Neither calculated nor measured, every value below is a machine-learned model's estimate of what the named method would find. Some random noise has been added.

Surrogate HSE06 | a vacancy on the O sublattice adjacent to a Sn atom occupying a Ge lattice site (V_O–Sn_Ge) in quartz-type germanium dioxide | E_bind (neutral defects, isolated defects minus complex) | 0.5 eV
For the Bi(0001)/B-terminated W₂B(001) interface after the addition of P at a dose of 8.1e14 cm^-2 (remark: this method has passed no lab check, and failed one on pairs that react), the work of adhesion (energy per area to part the interface into relaxed surfaces, leaving the impurity where the energy is lower) at the surrogate r2SCAN+rVV10 level of theory is 0.5 J/m^2.
The short answer is that the surrogate r²SCAN film-substrate work of separation (including relaxation, with the impurity remaining on the surface where it is more stable) for an interface holding a sheet density of 7.7e14 N atoms per cm² between Ru(0001) and B-terminated ZrB₂(0001) (remark: not checked against measurements) is 2.1 J/m^2.
For the gold–platinum complex ($\mathrm{Au_{i}}$–$\mathrm{Pt_{Ge}}$) in Ge, the surrogate HSE06 binding energy (positive if they attract) (between neutral defects) is 1.06 eV.
Within the surrogate HSE06 approximation, the Eb (neutral pair from neutral constituents, isolated defects minus complex) for As on Sn's site next to Cu on Sn's site in rutile SnO2 (P42/mnm) takes the value 2.7 eV.
If you need the binding energy (positive if they attract) (between neutral defects) for Zr on W's site next to interstitial Ta in 2H-WS2 (P63/mmc), surrogate HSE06 gives 1.66 eV.
The value we adopt for the surrogate HSE06 complex binding energy for neutral pair from neutral constituents (> 0 is attractive) of Hf on Mo's site next to interstitial Co in 2H-MoS2 (P63/mmc) is 1.30 eV.
In surrogate HSE06, the binding energy (positive if they attract) (between neutral defects) associated with an As–Pd defect pair (As_Se–Pd_i) in zinc-blende ZnSe (F-43m, No. 216) is 2.5 eV.
